Estimated by a model fitted to DFT

wurtzite GaN, Ag_Ga-F_i pair by estimated HSE06 → defect-pair binding energy for Ag_Ga(0) + F_i(+1) → Ag_Ga–F_i(+1) 0.72 eV